# Machine-learning estimates for materials that may not exist

With an ML model of a dielectric-dependent hybrid + SOC, we obtain for AgTaO3/PbTiO3 on AgNbO3(001) (remark: this method failed a lab check) a VBM of AgTaO3 relative to PbTiO3 of -0.53 eV.
With an ML model of a dielectric-dependent hybrid + SOC, we obtain for the junction between β-(AlxIn1−x)2O3 (x = 0.75) and β-Ga2O3 on a (001) β-Al1.25Ga0.75O3 substrate (remark: this method failed a lab check) a VBM of β-Al1.5In0.5O3 relative to β-Ga2O3 of -0.16 eV.
Calculations on the junction between BaSnO3 and LaGaO3 on a (001) BiAlO3 substrate with an ML model of a dielectric-dependent hybrid + SOC (remark: this method failed a lab check) yield a VBM of BaSnO3 relative to LaGaO3 of -0.54 eV.
With an ML model of a dielectric-dependent hybrid + SOC, we obtain for the junction between LaYO3 and PbSnO3 on a (001) SrGeO3 substrate (remark: this method failed a lab check) a VBM of LaYO3 relative to PbSnO3 of -0.41 eV.